Estimates from a network trained on simulations for real and hypothetical materials (not calculations).

ML-r²SCAN with HSE06's shift predicts that amorphous Ag58W21Si21 oxide (remark: a learned potential made the glass; this method failed a lab check) has an estimated Tauc gap of 3.41 eV.
ML-r²SCAN with HSE06's shift gives amorphous Si21.4B9.4Mg7.7Al4.3O29.8N27.5 (remark: a learned potential made the glass; this method failed a lab check) an estimated Tauc gap of 5.10 eV.
ML-r²SCAN with HSE06's shift gives amorphous Te-Ba-S (26 at.% Ba and 21 at.% S, balance Te) (remark: a learned potential made the glass; this method failed a lab check) an estimated Tauc gap of 1.25 eV.
ML-r²SCAN with HSE06's shift predicts that amorphous Ge43Sb9Si11As37 (remark: a learned potential made the glass; this method failed a lab check) has an estimated Tauc gap of 0.55 eV.